{"compound": "MnInTeO6(100) slab", "space_group": "Pc, #7", "method": "ML-r2SCAN meta-GGA", "specific surface energy [J/m²]": 1.05}
{"compound": "SbN3Te6", "space_group": "Cm", "system": "(401) surface", "method": "ML-r²SCAN+D4", "specific surface energy [J/m²]": 0.16}
{"compound": "Sc4W", "space_group": "I4/m", "system": "(101) surface", "method": "ML-r2SCAN meta-GGA", "specific surface energy [J/m²]": 1.30}
{"compound": "Rb3AsS4", "space_group": "Pnma", "system": "(211) surface", "method": "ML-r²SCAN+rVV10", "specific surface energy [J/m²]": 0.34}
{"compound": "As4SeS2", "space_group": "Pnma", "system": "(001) surface", "method": "ML-r²SCAN+rVV10", "specific surface energy [J/m²]": 0.16}
{"compound": "TiVW(11-20) slab", "space_group": "P3m1, #156", "method": "ML-r2SCAN meta-GGA", "specific surface energy [J/m²]": 2.58}
{"compound": "HoTa3O9(112) slab", "space_group": "P2_1/m, #11", "method": "ML-r2SCAN meta-GGA", "specific surface energy [J/m²]": 1.11}
{"compound": "ErCu2Al3(11-21) slab", "space_group": "P6/mmm, #191", "method": "ML-r2SCAN meta-GGA", "specific surface energy [J/m²]": 1.51}
{"compound": "Na2(BF4)F(001) slab", "space_group": "I4_1/amd, #141", "method": "ML-r2SCAN meta-GGA", "specific surface energy [J/m²]": 0.28}
{"compound": "GaIn5P6", "space_group": "P31m", "system": "(11-20) surface", "method": "ML-r²SCAN+rVV10", "specific surface energy [J/m²]": 0.78}
{"compound": "Cs2NaMnO4", "space_group": "Fddd", "system": "(011) surface", "method": "ML-r²SCAN+U", "specific surface energy [J/m²]": 0.29}
{"compound": "CsHfReN4(10-10) slab", "space_group": "P6_3, #173", "method": "ML-r²SCAN+rVV10", "specific surface energy [J/m²]": 1.21}
{"compound": "AgNbS4(110) slab", "space_group": "C2, #5", "method": "ML-r2SCAN meta-GGA", "specific surface energy [J/m²]": 0.14}
{"compound": "Sc2WMn3(01-15) slab", "space_group": "R-3m, #166", "method": "ML-r2SCAN meta-GGA", "specific surface energy [J/m²]": 1.96}
{"compound": "CaNb2C3(001) slab", "space_group": "C2/m, #12", "method": "ML-DFT (PBEsol)", "specific surface energy [J/m²]": 1.48}
{"compound": "LaScAg2Sn2(10-10) slab", "space_group": "P3m1, #156", "method": "ML-r2SCAN meta-GGA", "specific surface energy [J/m²]": 1.24}